Values estimated by a neural network for known or invented materials (not simulated directly).

ML-r2SCAN meta-GGA predicts that La6Cr2Rh2N3 (R-3m) has a shear modulus of 34 GPa.

ML-r2SCAN+rVV10 with HSE06 band edges predicts that NaCl-type LuN(100) grown on rhombohedral NaErS2(10-14) (remark: 4f levels left out) has a valence offset (film less substrate) of 1.2 eV.

ML-r2SCAN+rVV10 with HSE06 band edges gives Pm-3m RuAl(100) on F-43m SiC(110) (remark: this method failed a lab check) an electron barrier of 0.8 eV.

ML-HSE06 hybrid DFT gives Ca3Mo2O9 (C2/c) (remark: without LO-TO splitting) a top optical phonon of 920 cm-1.

ML-r2SCAN meta-GGA gives the (001) surface plane of ReTcGe4 (Pmmn) a surface energy of 1.6 J/m2.

ML-r2SCAN meta-GGA predicts that SrY2MgO5 (Immm) (remark: without LO-TO splitting) has a top optical phonon of 750 cm-1.

ML-r2SCAN+rVV10 predicts that the Al(110)–SnS2 monolayer interface has a unrelaxed work of separation of 7.6 J/m².

ML-r2SCAN meta-GGA predicts that the (21-32) surface plane of ZrNb2B6 (P6/mmm) has a surface energy of 2.4 J/m2.

ML-HSE06 hybrid DFT gives the (01-12) surface plane of Mg13Se7S6 (R-3) (from the bulk band edges) an ionization energy of 5.7 eV.

ML-r2SCAN meta-GGA predicts that Ta7ZnGePt (C2) has a plasma frequency of 2.5 eV.

ML-r2SCAN+rVV10 gives the Ta(110)/WSi2(110) (molybdenum disilicide type) interface (remark: this method failed a lab check) a work of separation of 5.0 J/m².

ML-r2SCAN meta-GGA predicts that a dilute Mg dopant in Sb (Fm-3m) has a heat of solution from its element of -0.5 eV.

ML-r2SCAN meta-GGA gives the (101) surface plane of Zn3GaN3 (Pnma) an ionization energy of 4.3 eV.

ML-r2SCAN+rVV10 with HSE06 band edges predicts that Pmmn CuTe(001) on I-42m Cu2ZnSiTe4(103) (remark: this method failed a lab check) has an electron barrier of 0.8 eV.

ML-r2SCAN meta-GGA predicts that amorphous Si89Ba11 oxynitride with 95% N (remark: a learned potential made the glass) has a static dielectric constant of 10.

ML-HSE06 hybrid DFT gives glassy AlSiTaON (25.9 at.% Al, 9.7 at.% Si, 4.8 at.% Ta, 38.1 at.% O and 21.5 at.% N) (remark: a learned potential made the glass) an estimated gap with tail states of 3.8 eV.

ML-r2SCAN+U gives Sr3CrO5 (P4/ncc) a shear modulus of 41 GPa.

an ML model of a dielectric-dependent hybrid + SOC gives the junction between LaSc0.5In0.5O3 and BiAl0.25Sc0.75O3 grown on KTaO3(001) (remark: this method failed a lab check) a hole barrier from the first layer into the second of -0.9 eV.

ML-r2SCAN on a learned potential's paths predicts that vacancy-mediated copper self-diffusion in Zr2CuSi (Pmmn) (path: the easiest) has a migration barrier of 0.8 eV.

ML-DFT-LDA gives Sc2Al10Si3O24 (P3c1) an energy of formation of -3.3 eV/atom.

ML-r2SCAN meta-GGA gives CsKNa2P6 (P6_3cm) an electronic permittivity of 5.1.

ML-r2SCAN meta-GGA gives the (100) surface of Ta6CoRu5 (C2/m) a surface energy of 2.7 J/m2.

ML-r2SCAN meta-GGA predicts that CuZrF6 (P21/c) (at 300 K) has an isotopically pure lattice thermal conductivity of 2.1 W/(m K).

ML-r2SCAN with HSE06 band edges gives Nd on H's site in C12H18N8O6 (P-1) (remark: further charges may be stable; 4f levels left out) a transition level above valence band (+1/0) of 2.2 eV.